Estimates, from a fitted model

For each compound: ML-estimated melting point [K]; ML-estimated Debye characteristic temperature [K]
sodium manganese bromide (Na₄MnBr₆) (R3̄c): 771 193
thulium manganese oxide (TmMnO₂): 2172 363
phosphorus trihydride: 205 235
ruthenium oxide (Ru₄O₁₁): 1217 504
OBrN: 263 148
Ni3(PS4)2: 1051 256
SCl4: 254 151
KSBrO (I4/mcm): 506 170
MnBe13: 1660 1049
Eu-Ca compound EuCa₃: 1024 178
CuPb₃Cl₃F₅: 879 200
CoZn2: 1069 352
Ir3Pb2Se2: 1247 191
iron carbide (Fe₃C₂) (Fddd): 1557 549
potassium scandium bromide (K₃ScBr₆): 919 158
Re-Mo compound Re₇Mo: 3010 377
PAu₂: 983 170
bromine chloride: 219 128
strontium platinum oxide (Sr₂PtO₃): 2066 381
Fe7Mo: 1615 453
KNaB₈O₁₃: 983 482
Rb3ScI6: 866 112
Sm-Fe-In compound Sm₂₆Fe₈In₉ (P4/mbm): 1077 197
Ba-Mg-Ag compound Ba₃MgAg₄₂: 1166 206